Estimates, from a fitted model

For each compound: ML-estimated a lattice parameter [Å]; ML-estimated shear modulus μ [GPa]
Br2 Cd1 H6 N2 (space group P4/mnc, tetragonal): 6.54 10.4
Ag2 O8 Rb1 Tb1 V2 (space group P-3m1, trigonal): 6.064 26.1
Al1 La1 Mg1 (space group P-62m, hexagonal): 7.56 30.7
Rb1 Rh2 Sb2 (space group I4/mmm, tetragonal): 4.311 23.7
Ni4.9Pd0.1HgP (space group P4/mmm, tetragonal): 3.905 62
Remeika phase Tb3Co4Sn13: 8.90 43.9
Ir2FeIn (space group I-4m2): 5.237 69
Al6 B4 Dy2 Ni1 (space group R-3m, rhombohedral): 4.665 87
PbPd2Ti (space group Fm-3m): 6.303 26.7
Pt2Te9Pd14 (space group I4/m): 8.54 30.5
CaIn0.1Sn2.9 (space group P63/mmc, hexagonal): 5.991 20.8
Na0.75Ba0.85Ca0.15O2 (space group P63/mmc, hexagonal): 5.956 30.1
Ag3SnSe4 (space group P-43m): 6.205 11.8
Br9 Cs3 Zr2 (space group P63/mmc, hexagonal): 7.89 6.8
Rh0.01Fe0.99Si (space group P213, cubic): 4.627 117
La0.82Y1.18Zr2O7 (space group Fd-3m, cubic): 10.71 88